Formula	Theory	Remark	low-frequency dielectric constant
amorphous Ni54La46 oxide	ML-r2SCAN	a learned potential made the glass	19.9